| Crystal | Space group | Case | Theory | Remark | Result |
|---|---|---|---|---|---|
| Ga(010) on BN(110) (zinc blende structure) | - | - | ML-r2SCAN+rVV10 | this method failed a lab check | ideal work of separation 0.8 J/m^2 |
| F1 Mg1 O1 | P2$_1$/m | - | ML-r2SCAN+U | - | compression modulus 118 GPa |
| Co7 V3 | C2/m | (100) facet | ML-r2SCAN+rVV10 | - | vacuum work function 4.3 eV |
| Ag2CdSnS4 | I-42m | N on S's site, in the growth that favours it most | ML-r2SCAN+rVV10 with HSE06 band edges | further charges may be stable | defect formation energy at mid-gap 3.6 eV |
| hexagonal CuI(0001)A on FeSi$_2$(110) | - | - | ML-r2SCAN+rVV10 | this method failed a lab check | ideal work of separation 1.2 J/m^2 |
| F-43m GaAs(100) on I4/mmm K2ZnH4(001) | - | - | ML-r2SCAN+rVV10 with HSE06 band edges | - | E$_v$(GaAs) - E$_v$(K$_2$ZnH$_4$) 2.6 eV |
| La5SbTe5 | C2/m | - | ML-r2SCAN+rVV10 | - | estimated band gap E$_g$ 0.0 eV |
| As5 Mo2 Ni14 P1 | Amm2 | (013) facet | ML-DFT (r2SCAN) | - | vacuum work function 4.8 eV |